Estimates, from a fitted model

Table. ML-estimated formation enthalpy [eV/at.].
Pr6MoO12: -3.40
TlAg2S2: -0.19
EuLi2: -0.03
Co2AlRh: -0.40
CsLaBr4: -2.28
ZrLuCl2: -1.80
LiMg2: -0.06
VNb2Rh: -0.30
CuH6WO7: -1.30
SnN1.9Sb0.1: 0.20
Y4Si: -0.46
NaGaGeH2O5: -1.82
Ta8C7: -0.75
Rb2CuBr3.54Cl0.46: -1.45
Ta3Ag5W2O16: -1.95
MgBr0.4Cl1.6: -2.15